Machine-learning estimates, not calculations

estimated r2SCAN+rVV10 predicts that Pnnm FeAs2(001) covered by Cmc21 MoP2(010) (remark: this method failed a lab check: work of separation) has a work of separation of 2.04 J/m².
estimated r2SCAN+rVV10 predicts that P-3m1 CaCd2P2(10-11) covered by Pm-3m BaSnO3(100) has a work of separation of 1.63 J/m².
estimated r2SCAN+rVV10 gives Pm-3m SrTiO3(110) covered by Pm-3m MgPd(110) (remark: this method failed a lab check: work of separation) a work of separation of 1.34 J/m².
estimated r2SCAN+rVV10 gives P-421m AgYTe2(100) covered by P21/c MoO2(10-1) (remark: this method failed a lab check: work of separation) a work of separation of 1.04 J/m².
estimated r2SCAN+rVV10 gives Fd-3m ZrW2(110) covered by I4/mmm WSi2(101) a work of separation of 4.91 J/m².
estimated r2SCAN+rVV10 predicts that I41/amd Sn(110) on I4/mmm La2O2Te(103) (remark: this method failed a lab check: work of separation) has a work of separation of 0.64 J/m².
estimated r2SCAN+rVV10 predicts that Cmcm YSi(001) covered by Pm-3m HfRu(110) has a work of separation of 2.73 J/m².
estimated r2SCAN+rVV10 gives R-3m NaRhO2(0001) covered by Ibam Ti6Ge5(010) (remark: this method failed a lab check: work of separation) a work of separation of 0.87 J/m².
estimated r2SCAN+rVV10 predicts that P-62m Pd2Si(11-21) covered by P63/mmc Hf(10-11) has a work of separation of 3.98 J/m².
estimated r2SCAN+rVV10 predicts that Al(111) on top of YF3(010) (remark: this method failed a lab check: a work of adhesion's change between two substrates) has a work of separation of 0.26 J/m².
estimated r2SCAN+rVV10 predicts that P42/mnm IrO2(110) covered by Im-3m K(110) has a work of separation of 1.79 J/m².
estimated r2SCAN+rVV10 gives P63/mmc Hf(0001) on P-421m BaSe3(100) (remark: this method failed a lab check: work of separation) a work of separation of 3.69 J/m².
estimated r2SCAN+rVV10 gives R-3c AlF3(0001) covered by R-3m Sr3V2O8(0001) a work of separation of 0.53 J/m².
estimated r2SCAN+rVV10 predicts that P-6m2 WC(10-11) covered by Pnma Ni2Si(101) has a work of separation of 4.45 J/m².
estimated r2SCAN+rVV10 predicts that Pm-3m NiAl(110) covered by Cmmm Ta5B6(010) has a work of separation of 4.73 J/m².
estimated r2SCAN+rVV10 gives P-421c Pd4Se(100) covered by P6/mmm ZrB2(11-20) a work of separation of 4.53 J/m².
estimated r2SCAN+rVV10 predicts that Pd(001) on TiO2(100) (rutile structure) (remark: this method failed a lab check: a work of adhesion's change between two substrates) has a work of separation of 0.91 J/m².
estimated r2SCAN+rVV10 predicts that P6/mmm FeSn(0001) covered by Pm-3m ScRh3(100) has a work of separation of 4.37 J/m².
estimated r2SCAN+rVV10 gives F-43m GaP(110) covered by F-43m BP(110) a work of separation of 1.68 J/m².
estimated r2SCAN+rVV10 predicts that R-3m RbSmS2(10-14) covered by Pnma Co2Si(101) (remark: this method failed a lab check: work of separation) has a work of separation of 1.56 J/m².
estimated r2SCAN+rVV10 gives R-3m PtCoO2(0001) covered by Fd-3m LaNi2(111) a work of separation of 4.72 J/m².
estimated r2SCAN+rVV10 predicts that F-43m BP(110) covered by Pnma BaCu2S2(001) has a work of separation of 1.59 J/m².
estimated r2SCAN+rVV10 predicts that Pnma NdScO3(100) covered by Pm-3m ZrRu(110) (remark: this method failed a lab check: work of separation) has a work of separation of 2.33 J/m².
estimated r2SCAN+rVV10 predicts that P42/m PdS(100) on F-43m TiPtSn(110) has a work of separation of 2.5 J/m².